Values estimated by a neural network for materials that may not exist:

crystal & symmetry & system & functional & remark & result \\
\hline
Ti3NbAl18Cr2 & I-4m2 & - & ML-DFT-r2SCAN & - & G-modulus 90 GPa \\
TiTaMo4 & Cmmm & (131) surface & ML-DFT-r2SCAN & - & E_vac − EF 4.58 eV \\
β-Ba2TiO4(10-1) deposited on cubic ZnSe(100) & - & - & ML-r2SCAN+rVV10 & this method failed a lab check & ideal work of separation (W_sep) 0.92 J/m^2 \\
Cu with Ge in solid solution (500 K) & - & - & ML-DFT-r2SCAN & - & GB segregation free energy -0.39 eV \\
monoclinic CuSnSiP3 & Cc, #9 & - & ML-evGW0 & - & estimated bandgap 0.68 eV \\
trigonal BeSiN2 & P3m1, #156 & - & ML-DFT-HSE06 & - & estimated bandgap 5.21 eV \\
Si/Si0.65625Ge0.28125Sn0.0625 on Si0.25Ge0.75(001) & - & - & ML-HSE06 + SOC & this method failed a lab check & hole barrier from Si into Si0.65625Ge0.28125Sn0.0625 -0.18 eV \\
Y3Pd2Au3 & P-62m & - & ML-r2SCAN+rVV10 & - & free-carrier plasma frequency 3.92 eV \\